Machine-learning estimates, not calculations

ML-estimated r²SCAN+rVV10 run on I41md TaP(101) on Pm-3m TbHg(110) finished: interfacial work of separation = 2.7 J m⁻²
ML-estimated r²SCAN+rVV10 run on B2 YbIn(111)/rhombohedral Ti2O3(11-20) stack finished: interfacial work of separation = 1.7 J m⁻²
ML-estimated r²SCAN+rVV10 run on tetragonal ZnSnAs2(100)/orthorhombic InS(100) stack finished: interfacial work of separation = 0.3 J m⁻²
ML-estimated r²SCAN+rVV10 run on hexagonal MnSb(10-10)/hexagonal Ru(10-10) stack finished: interfacial work of separation = 3.3 J m⁻²
ML-estimated r²SCAN+rVV10 run on CrVO4-type InVO4(010)/orthorhombic Sr2Ta2O7(010) stack finished: interfacial work of separation = 0.7 J m⁻²
ML-estimated r²SCAN+rVV10 run on I4/mcm Mo5Ge3(101) on P63/mmc Tc(0001) finished: interfacial work of separation = 4.5 J m⁻²
ML-estimated r²SCAN+rVV10 run on Im-3m W(110) on Pm-3m TbMg(100) finished: interfacial work of separation = 3.4 J m⁻²
ML-estimated r²SCAN+rVV10 run on tetragonal Pd4S(110)/tetragonal FePt(001) stack finished: interfacial work of separation = 4.1 J m⁻²
ML-estimated r²SCAN+rVV10 run on orthorhombic Ta5B6(010)/hexagonal ScB2(10-11) stack finished: interfacial work of separation = 4.7 J m⁻²
ML-estimated r²SCAN+rVV10 run on cubic YH2(110)/tetragonal PaAs2(001) stack finished: interfacial work of separation = 1.4 J m⁻²
ML-estimated r²SCAN+rVV10 run on Ce(111) coating on β-NaFeO2-structured LiGaO2(100) (remark: this method failed a lab check: a work of adhesion's change between two substrates) finished: interfacial work of separation = 2.4 J m⁻²
ML-estimated r²SCAN+rVV10 run on Cu(111) coating on fluorite-structured BaF2(110) (remark: this method failed a lab check: a work of adhesion's change between two substrates) finished: interfacial work of separation = 0.4 J m⁻²
ML-estimated r²SCAN+rVV10 run on Im-3m Nb(110) on Im-3m Li(111) finished: interfacial work of separation = 1.8 J m⁻²
ML-estimated r²SCAN+rVV10 run on hexagonal MnAs(10-10)/tetragonal TiGa3(112) stack finished: interfacial work of separation = 1.8 J m⁻²
ML-estimated r²SCAN+rVV10 run on cubic MgPd(111)/trigonal Pr2O3(0001) stack (remark: this method failed a lab check: work of separation) finished: interfacial work of separation = 1.2 J m⁻²
ML-estimated r²SCAN+rVV10 run on CrB-type TaB(111)/C49 ZrSi2(010) stack finished: interfacial work of separation = 4.3 J m⁻²
ML-estimated r²SCAN+rVV10 run on R-3m Bi2Te3(0001) on P63/mmc WS2(0001) finished: interfacial work of separation = 0.3 J m⁻²
ML-estimated r²SCAN+rVV10 run on Fddd TiGe2(010) on I4/mmm MoSi2(110) finished: interfacial work of separation = 2.5 J m⁻²
ML-estimated r²SCAN+rVV10 run on face-centered cubic Ag(100)/hexagonal LiPd(0001) stack finished: interfacial work of separation = 2.4 J m⁻²
ML-estimated r²SCAN+rVV10 run on NaCl-type HoS(100)/tetragonal ZrH2(101) stack finished: interfacial work of separation = 1.3 J m⁻²
ML-estimated r²SCAN+rVV10 run on tetragonal ZrSiS(001)/rhombohedral Y2C(0001) stack finished: interfacial work of separation = 2.2 J m⁻²
ML-estimated r²SCAN+rVV10 run on cubic Laves phase ScNi2(100)/rhombohedral Ga3PO7(11-20) stack (remark: this method failed a lab check: work of separation) finished: interfacial work of separation = 4.1 J m⁻²
ML-estimated r²SCAN+rVV10 run on B2 ThTe(100)/antifluorite Ir2P(100) stack finished: interfacial work of separation = 6.3 J m⁻²
ML-estimated r²SCAN+rVV10 run on Ca(001) coating on spinel-structured MgGa2O4(001) (remark: this method failed a lab check: a work of adhesion's change between two substrates) finished: interfacial work of separation = 1.3 J m⁻²